About these data: all values are estimated by a machine-learned model of the named method and are neither calculated nor measured. Some random noise has been added.

In this work, the pairing energy (positive means attraction) for neutral pair from neutral constituents for Mn on Ga's site next to interstitial Co in CuAu-I ordered InGaAs2 (P-4m2, an ordered alloy) at the ML-predicted hybrid DFT (HSE06) level is about 1.4 eV.
In ML-predicted hybrid DFT (HSE06), the binding energy E_b for neutral defects (energy cost of separating the pair) associated with the complex formed by a substitutional Zr impurity and a substitutional Zr impurity in Si-I is 2.5 eV.
For a vacancy decorated with three Be and one B on adjacent substitutional sites in diamond cubic silicon (Fd3̄m) (remark: all defects neutral), the total binding energy at the ML-predicted hybrid DFT (HSE06) level of theory is about 5.0 eV.
[ML-predicted hybrid DFT (HSE06)] The binding energy (positive if they attract) (between neutral defects) for the V_{Ge}-Taᵢ associate in zinc-blende Si₀.₅Ge₀.₅ (atomically ordered alloy) is about 2.58 eV.
This section concerns one magnesium atom in place of a host Si atom at the interface that Si(001) forms with ZrRh<sub>3</sub> (remark: an idealized interface), whose dopant segregation energy (positive if the dopant prefers the semiconductor interior to every interface site) in ML-predicted DFT (r2SCAN) is -2.8 eV.
Within the ML-predicted hybrid DFT (HSE06) approximation, the interstitial trapping energy (energy before capture minus energy after, neutral charge states throughout) for a vacancy decorated with three In on adjacent substitutional sites in Si-I after capturing one vanadium atom in an interstitial position takes the value 1.6 eV.
Modelling a pair made of Cl incorporated on the As sublattice and a B interstitial (Cl_As–B_i) in zinc-blende gallium arsenide with ML-predicted hybrid DFT (HSE06), one finds that the binding energy of the complex for neutral defects (energy cost of separating the pair) is about 2.27 eV.
With exchange and correlation described by ML-predicted DFT (r2SCAN), the dopant segregation energy (positive if the dopant prefers the semiconductor interior to every interface site) for tin occupying one Si site at the interface that Si(110) forms with YGe (remark: an idealized interface) is about -0.32 eV.
Method: ML-predicted hybrid DFT (HSE06); property: binding energy (positive if they attract) (between neutral defects); structure: the (Bi_{Mg}–Scᵢ) defect complex in MgO (magnesium oxide); value: 3.9 eV.
